All values below are estimates from a machine-learned model of what the named method would give, not calculations or measurements. Some random noise has been added.

Note on interstitial Li at the plane of contact between Hf2Au and Si(110) (remark: an idealized interface): best-site segregation energy (interface minus semiconductor interior) with estimated r2SCAN is -0.9 eV.
For the segregation energy per atom (most stable interface position minus a position inside the semiconductor) of the amorphous Ga0.9Al0.1O1.5/Si(001) heterointerface hosting Zn on the Si sublattice (remark: an idealized interface; a learned potential made the glass), estimated r2SCAN yields 0.0 eV.
When a single Cr interstitial at the buried interface of Ni2Ga3-covered Si(001) (remark: an idealized interface) is treated with estimated r2SCAN, the interface segregation energy is about -1.9 eV.
Entry for Se occupying one Si site at the interface between HfNi2Si2 and Si(111) (remark: an idealized interface): estimated r2SCAN interfacial dopant segregation energy = -2.7 eV.
Modelling interstitial O at the buried interface of Ir-covered Si(110) (remark: an idealized interface) with estimated r2SCAN, one finds that the bulk-to-interface segregation energy is about -0.70 eV.
The table lists the estimated r2SCAN interfacial dopant segregation energy for an interstitial O atom at the buried interface of Ag (fcc)-covered Ge(111) (remark: an idealized interface) as -0.63 eV.
The estimated r2SCAN result for the bulk-to-interface transfer energy (dopant energy at the best interface site minus that in the semiconductor) of Sn on the Si sublattice where Sr (fcc) meets SiGe(001) (remark: an idealized interface) is -0.72 eV.
For the interfacial segregation energy (energy at the preferred interface site, taking the semiconductor interior as zero) for one Ag atom in an interstitial position placed at the Ti-on-Si(001) interface (remark: an idealized interface), the estimated r2SCAN value is -2.54 eV.
For an interstitial Cl atom located at the Ge(001)/LaZn5 boundary (remark: an idealized interface), the dopant segregation energy (best interface site relative to the semiconductor interior, negative if the interface is preferred) expected from estimated r2SCAN is -3.5 eV.
For one Be atom in place of a host Si atom where HfH2 meets Si(111) (remark: an idealized interface), the estimated r2SCAN interface segregation energy (lowest-energy interface site minus semiconductor bulk site) is -1.3 eV.
For a system consisting of Sb on a host lattice site at the interface of Si(110) with an overlayer of Ti3Cu4 (remark: an idealized interface), the estimated r2SCAN interface segregation energy (lowest-energy interface site minus semiconductor bulk site) is -0.8 eV.
Based on estimated r2SCAN, the segregation energy (final minus initial energy as the dopant leaves the semiconductor interior for the best interface site) for an extra Al atom between lattice sites at the plane of contact between Ir2Si and SiGe(110) (remark: an idealized interface) is estimated at -3.3 eV.
